Surrogate-model predictions for possibly hypothetical materials

[ML-HSE06] monoclinic F₆GeSn (space group C2/m): electronic permittivity = 2.52
[ML-r2SCAN+U and HSE06] LaY7Pt16O40 (space group Pbam): electronic permittivity = 6.90
[ML-HSE06, on the structure from r2SCAN] monoclinic Ge₇O₂₀Ti₃ (space group C2/c): electronic permittivity in HSE06 = 4.24
[ML-r2SCANh] AgYS2 (space group Pnma): electronic permittivity = 6.05
[ML-HSE06] Er2O2(SO4) (space group C2/c): electronic permittivity = 3.37
[ML-HSE06] C9H6S2 (space group P-1): electronic permittivity = 3.64
[ML-r2SCAN+U and HSE06] monoclinic CeHNbO₁₇Si₇ (space group Cm): electronic permittivity = 2.56
[ML-HSE06] triclinic AgBr₁₈Cu₂Ru₂V (space group P-1): electronic permittivity = 6.17
[ML-r2SCANh] Mg3BeSn2S8 (space group P-3): electronic permittivity = 5.09
[ML-r2SCAN] K2Ta4O11 (space group R-3c): electronic permittivity = 4.74
[ML-HSE06] trigonal Hf₂O₂₁Sr₇Ti₂Zr₃ (space group P-3m1): electronic permittivity = 4.24
[ML-r2SCAN] orthorhombic CuNa₅O₃ (space group Cccm): electronic permittivity by r2SCAN = 3.17
[ML-HSE06, on the structure from r2SCAN+U] rhombohedral CaMoO₆Sr₂ (space group R3m): electronic permittivity = 3.94
[ML-r2SCAN] tetragonal As₆In₁₀P₆Sr₃ (space group P4bm): electronic permittivity by r2SCAN = 10.5
[ML-HSE06] triclinic Ag₂GeHfO₅ (space group P-1): electronic permittivity = 4.05
[ML-r2SCAN+U and HSE06] tetragonal BrFeO₄W (space group P4/nmm): electronic permittivity = 3.92